Surrogate-model predictions

Task: estimate the surrogate r2SCAN+rVV10 result for ZrIr3(110) deposited on MoN(11-20).
Answer: interface separation energy 4.57 J/m2